Estimates, from a fitted model

# ML-estimated heat conductivity [W/(m K)]; ML-estimated Debye temperature [kelvin]; ML-estimated Young's modulus [GPa]; ML-estimated volume per atom [Å³ per atom]; ML-estimated formation energy [eV per atom]
CrTe0.93Sb0.07: 3.33 209 62 22.1 -0.36
EuY6Mn2Ge6O26: 3.18 469 147 12.80 -2.9
Al2Si2O7: 9.7 805 234 10.62 -3.3
CuTeSe2: 1.66 205 47.3 24.3 -0.11
Yb0.06Sc0.94BO3 (No. 167): 16.7 675 206 10.23 -3.4
NiAs2S6: 3.66 271 53 19.94 -0.21
PbF1.88Cl0.12: 0.73 195 51 17.13 -2.3
Si3P4Pt: 10.3 487 173 17.46 -0.45
CsK5Se3 (No. 136): 1.41 169 19.4 38.9 -1.3
Pb0.5Bi0.83Ti0.5Co0.17O3: 1.07 272 91 14.12 -1.9
Li(CoSe)2: 3.90 230 52 17.00 -0.53
RbFe2Br5: 0.86 141 19.4 29.4 -1.1
CoCuBr2: 2.20 173 32.9 23.0 -0.53
LuSi5TcNi2: 13.9 451 218 14.40 -0.59
Cr0.65CuSn1.35S4: 1.10 287 78 19.61 -0.60
DyAgN2: 11.6 334 162 13.66 -0.72
KGaO3: 2.51 330 58 15.07 -1.6
Ba5Ga2Sb6: 0.91 191 49.1 36.1 -1.0
Y3WO3F9: 1.76 362 107 12.95 -3.8
C0.95Hf0.05O2: 4.97 253 18.1 14.02 -1.5
Li3CaNi3F11: 2.50 503 99 10.77 -2.9
P4/nmm BaFPbBiO3: 1.04 197 53 19.14 -2.1
LaBi12Os4: 0.92 168 84 26.5 -0.02
Ti1.007S1.3Se0.7: 3.69 280 62 20.1 -1.4